| crystal | space group | theory | result |
|---|---|---|---|
| Sn$_{3}$Zr$_{6}$Y$_{2}$Ca | Pm$\bar{3}$m, #221 | ML-r2SCAN meta-GGA | plasma energy ħω_p 3.1 eV |
| ReV$_{3}$ | Fm$\bar{3}$m, #225 | ML-r2SCAN meta-GGA | G 64 GPa |